However they are worded, all statements below give machine-learned estimates of the named method's results, not calculations or measurements. Some random noise has been added.

Checked the estimated r2SCAN+rVV10 relaxed separation energy per unit area for platinum(001) on Sr-terminated strontium hafnate (101) with 12.1 atoms/nm² of chlorine between them (remark: this method failed a lab check: a work of adhesion's change between two substrates) and got 1.5 J/m2.
The relaxed work of separation (impurity left on the energetically preferred surface) for an overlayer of copper(001) on Al-terminated vanadium aluminum carbide (0001) with 7.0 atoms of fluorine per square nanometre at the buried interface (remark: this method has passed no lab check, and failed one on pairs that react), according to estimated r2SCAN+rVV10, is 1.22 J/m2.
If estimated r2SCAN meta-GGA is used for the cerium(001)/tantalum hemicarbide (01-12) junction incorporating chlorine impurities at 8.8e14 cm⁻² (remark: not checked against measurements), the resulting work of adhesion (energy per area to part the interface into relaxed surfaces, leaving the impurity where the energy is lower) is 0.8 J/m2.
The entry for the rhodium(111)/Pt-terminated PtCoO2(0001) junction incorporating oxygen at an areal density of 10.4 nm^-2 (remark: not checked against measurements) records the estimated r2SCAN meta-GGA work of separation (relaxed, with the impurity staying on whichever surface gives the lower energy) as 2.5 J/m2.
For a system consisting of the rhodium(111)/rutile-type titanium dioxide (101) stack with magnesium at a coverage of 0.20 ML between the layers (remark: not checked against measurements), the estimated r2SCAN meta-GGA relaxed separation work is 0.88 J/m2.
The estimated r2SCAN+rVV10 functional places the work of separation (relaxed, with the impurity staying on whichever surface gives the lower energy) for the copper(001)/ruthenium diboride (110) junction incorporating chlorine at an areal density of 13.7 nm^-2 (remark: this method has passed no lab check, and failed one on pairs that react) at 2.45 J/m2.
Question: For the interface between titanium nitride (001) and WC-terminated ditungsten carbide (110) containing 1/3 ML of oxygen (remark: this method has passed no lab check, and failed one on pairs that react), what is the relaxed separation work in estimated r2SCAN+rVV10? Answer: 1.6 J/m2.
When the platinum(001)/PtCoO2(01-12) boundary decorated with carbon at 5.8 atoms per nm² (remark: not checked against measurements) is treated with estimated r2SCAN meta-GGA, the interfacial work of separation is 1.4 J/m2.
At the estimated r2SCAN meta-GGA level, the relaxed interfacial work of separation for thallium(0001)/B-terminated tantalum diboride (0001) with a sheet density of 1.1e15 hydrogen atoms per cm² between film and substrate (remark: not checked against measurements) is 0.3 J/m2.
Going by estimated r2SCAN+rVV10, the relaxed work of separation (impurity left on the energetically preferred surface) for indium(101) in contact with vanadium monoboride (111) across an interface containing boron at a dose of 1.4e15 cm^-2 (remark: this method has passed no lab check, and failed one on pairs that react) should be 1.20 J/m2.
Evaluating the relaxed work of separation for the silver(111)/Ti-terminated Ti2AlC(0001) stack with boron at an areal density of 3.1 nm^-2 between the layers (remark: not checked against measurements) with estimated r2SCAN meta-GGA gives 3.1 J/m2.
